Properties predicted by machine learning for possibly hypothetical materials (not calculations).

SrZr0.5Ti0.5O3/PbSnO3 on KNbO3(001)
functional: an ML model of a dielectric-dependent hybrid + spin-orbit coupling
remark: this method failed a lab check
Ev(first layer) - Ev(second layer): -0.71 eV

Mg4N5(001) (I4/m)
functional: ML-DFT (r2SCAN)
work function Φ: 3.31 eV

InAs0.75Sb0.25/ZnTe on InAs(001)
functional: ML-HSE06 + spin-orbit coupling
remark: this method failed a lab check
Ev(first layer) - Ev(second layer): 0.39 eV

Ca2Zn5Rh2Au6 (P4/mmm)
functional: ML-DFT (r2SCAN)
estimated band gap: 0.00 eV